# A fitted model's guesses for possibly hypothetical materials (not first-principles results)

rhombohedral sodium yttrium sulfide (0001) grown on ε-GaSe(0001) by ML-r²SCAN+rVV10 with HSE06 band edges => VBO (NaYS2 − GaSe) 1.00 eV
Fm-3m Li2S(110) on I-42d CuGaTe2(110) by ML-r²SCAN+rVV10 with HSE06 band edges => VBO (Li2S − CuGaTe2) -2.22 eV
rhombohedral aluminum carbide (0001) grown on hexagonal indium nitride (10-10) by ML-r²SCAN+rVV10 with HSE06 band edges => VBO (Al4C3 − InN) 0.62 eV
cubic strontium oxide (100) grown on cubic platinum diphosphide (100) by ML-r²SCAN+rVV10 with HSE06 band edges => VBO (SrO − PtP2) -1.76 eV
tetragonal tellurium dioxide (101) grown on cubic zinc selenide (100), fit 2 by ML-r²SCAN+rVV10 with HSE06 band edges => VBO (TeO2 − ZnSe) -1.93 eV
cubic sodium bromide (100) grown on cuprite cuprous oxide (110) by ML-r²SCAN+rVV10 with HSE06 band edges => VBO (NaBr − Cu2O) -2.52 eV
P4/nmm BaHCl(001) on F-43m GaAs(100), fit 2 by ML-r²SCAN+rVV10 with HSE06 band edges => VBO (BaHCl − GaAs) -2.04 eV
P42/mnm SnO2(100) on P2/c NiWO4(010) by ML-r²SCAN+rVV10 with HSE06 band edges => VBO (SnO2 − NiWO4) -1.26 eV
Fm-3m RbCl(110) on Amm2 BaTiO3(100) by ML-r²SCAN+rVV10 with HSE06 band edges => VBO (RbCl − BaTiO3) -0.21 eV
cubic germanium telluride (111) grown on chalcopyrite zinc tin antimonide (110) by ML-r²SCAN+rVV10 with HSE06 band edges => VBO (GeTe − ZnSnSb2) 0.11 eV
cubic zinc selenide (110) grown on orthorhombic YCuS2(001) by ML-r²SCAN+rVV10 with HSE06 band edges => VBO (ZnSe − YCuS2) 0.25 eV
Fm-3m Tl2PtCl6(100) on Fd-3m Ge(100) by ML-r²SCAN+rVV10 with HSE06 band edges => VBO (Tl2PtCl6 − Ge) -2.06 eV
rhombohedral sodium lutetium sulfide (0001) grown on hexagonal perovskite Ba5Ta4O15(0001) by ML-r²SCAN+rVV10 with HSE06 band edges => VBO (NaLuS2 − Ba5Ta4O15) 1.98 eV
monoclinic vanadium pentoxide (001) grown on cubic strontium oxide (100) by ML-r²SCAN+rVV10 with HSE06 band edges => VBO (V2O5 − SrO) -1.58 eV
Pnma BaCO3(001) on Fd-3m La2Hf2O7(110) by ML-r²SCAN+rVV10 with HSE06 band edges => VBO (BaCO3 − La2Hf2O7) 0.00 eV
orthorhombic iron diselenide (101) grown on tetragonal barium titanate (100) by ML-r²SCAN+rVV10 with HSE06 band edges => VBO (FeSe2 − BaTiO3) 1.35 eV
Fm-3m NaBr(100) on R-3m SrZrN2(10-14), fit 2 by ML-r²SCAN+rVV10 with HSE06 band edges => VBO (NaBr − SrZrN2) -3.06 eV
rhombohedral germanium telluride (11-20) grown on matlockite-type lead fluorobromide (001) by ML-r²SCAN+rVV10 with HSE06 band edges => VBO (GeTe − PbBrF) 2.88 eV
Fm-3m BaO(100) on F-43m SiC(110), fit 4 by ML-r²SCAN+rVV10 with HSE06 band edges => VBO (BaO − SiC) -0.10 eV
orthorhombic zinc orthostannate (010) [spinel (110)] grown on antiperovskite K3OI(100) by ML-r²SCAN+rVV10 with HSE06 band edges => VBO (Zn2SnO4 − K3OI) -0.89 eV
skutterudite iridium triarsenide (110) grown on cubic strontium titanate (110) by ML-r²SCAN+rVV10 with HSE06 band edges => VBO (IrAs3 − SrTiO3) 3.37 eV
P3121 GeO2(01-11) on I-42d CuBS2(101) by ML-r²SCAN+rVV10 with HSE06 band edges => VBO (GeO2 − CuBS2) -3.13 eV
P212121 GeF2(011) on I-42d AgAlTe2(110) by ML-r²SCAN+rVV10 with HSE06 band edges => VBO (GeF2 − AgAlTe2) -2.24 eV
hexagonal manganese telluride (0001) grown on monoclinic niobium pentoxide (100) by ML-r²SCAN+rVV10 with HSE06 band edges => VBO (MnTe − Nb2O5) 3.47 eV
F-43m ZnS(110) on C2/m In2Si2O7(110) by ML-r²SCAN+rVV10 with HSE06 band edges => VBO (ZnS − In2Si2O7) 2.26 eV
cubic strontium selenide (100) grown on orthorhombic Sr3GeO(010) by ML-r²SCAN+rVV10 with HSE06 band edges => VBO (SrSe − Sr3GeO) -2.77 eV
monoclinic alumina(100) grown on hexagonal magnesium telluride (10-10) by ML-r²SCAN+rVV10 with HSE06 band edges => VBO (Al2O3 − MgTe) -2.96 eV
Immm Na2PtO2(001) on R-3m TlBiS2(0001) by ML-r²SCAN+rVV10 with HSE06 band edges => VBO (Na2PtO2 − TlBiS2) -0.06 eV
tetragonal Ca2ZnN2(001) grown on orthorhombic Rb2PtS2(001), fit 3 by ML-r²SCAN+rVV10 with HSE06 band edges => VBO (Ca2ZnN2 − Rb2PtS2) 1.02 eV
emplectite BiCuS2(001) grown on hexagonal cadmium selenide (10-10) by ML-r²SCAN+rVV10 with HSE06 band edges => VBO (BiCuS2 − CdSe) 0.13 eV
tetragonal Ba2ZrO4(001) grown on orthorhombic tantalum(V) nitride (001) by ML-r²SCAN+rVV10 with HSE06 band edges => VBO (Ba2ZrO4 − Ta3N5) -1.75 eV
Ima2 Ca2Al2O5(010) on P-43m Cu3VS4(100) by ML-r²SCAN+rVV10 with HSE06 band edges => VBO (Ca2Al2O5 − Cu3VS4) -1.32 eV